Surrogate-model predictions

diamond cubic Si (Fd-3m), S on Si's site next to interstitial vanadium (V, which isn't a vacancy) / ML-predicted HSE06 / binding energy (positive if they attract) (S_Si(+1) + vanadium_i(+1) → S_Si–vanadium_i(+2)): 0.74 eV
α-quartz GeO2, P_Ge-Zn_Ge pair / ML-predicted HSE06 / binding energy (positive if they attract) (between neutral defects): 4.79 eV
rutile TiO2, vanadium interstitial defect next to an iodine-for-oxygen substitution / estimated HSE06 hybrid DFT / E_bind (isolated defects minus complex) for (I_O–vanadium_i)^{3+} formed from I_O^{+} + vanadium_i^{2+}: -0.06 eV
wurtzite AlN, one Cr atom in an interstitial position and one Ti atom in place of a host Al atom on neighbouring sites / ML-HSE06 / fixed-charge binding energy (q = -1): 1.2 eV
bulk 2H-WSe2, Mg-on-W substitution as a nearest neighbour of Mg occupying one W site / estimated HSE06 / neutral-state association energy: 1.59 eV
β-Si3N4, complex of a single Cr interstitial and the In_Si substitutional defect at nearest-neighbour separation / estimated HSE06 / binding energy (attraction positive) for In_Si(-1) + Cr_i(+2) → In_Si–Cr_i(+1): 1.65 eV
beta-Ga2O3 (C2/m), single Y atom replacing Ga in the first coordination shell of substitutional S on the O site / ML-predicted HSE06 / neutral-state association energy: -0.36 eV
polar orthorhombic HfO2, 1NN complex of substitutional La on the Hf site with In occupying one Hf site / ML-predicted HSE06 / binding energy (attraction positive) for In_Hf(0) + La_Hf(0) → In_Hf–La_Hf(0): 0.91 eV
HfSiO4 (I41/amd), substitutional Al on the Hf sublattice paired with Sc at a Hf site / surrogate HSE06 / binding energy (Fermi level at the valence band's top): 0.53 eV
α-GaN, As-on-Ga substitution adjacent to substitutional Be on the Ga site / ML-HSE06 / charge-neutral pair binding energy: 2.64 eV
α-quartz SiO2, Sb in place of one Si atom beside a Ba atom occupying a Si site / ML-HSE06 / binding energy associated with Ba_Si(+1) + Sb_Si(+1) → Ba_Si–Sb_Si(+2): 0.33 eV
sinoite (Si2N2O), Re on Si's site next to Ta on Si's site / surrogate HSE06 / binding energy (attraction positive) for Re_Si(-1) + Ta_Si(0) → Re_Si–Ta_Si(-1): 1.21 eV
cubic diamond (C), substitutional cobalt on the carbon sublattice paired with yttrium on the carbon site / ML-predicted HSE06 / complex binding energy for total charge -2: 0.38 eV
bixbyite Y2O3, nearest-neighbour pair of the O interstitial and one Sc atom in place of a host Y atom / ML-HSE06 / energy gain upon Sc_Y(0) + O_i(-2) → Sc_Y–O_i(-2): 0.08 eV
4H-SiC (P63mc), Si on C's site next to interstitial vanadium (V, which isn't a vacancy) / estimated HSE / binding energy of the complex (positive if bound) for Si_C^{0} + vanadium_i^{2+} ⇌ (Si_C-vanadium_i)^{2+}: 0.99 eV
cubic GaAs, F_As-V_As pair / surrogate HSE06 / pair binding energy (F_As(0) + v_As(-1) → F_As–v_As(-1)): 0.97 eV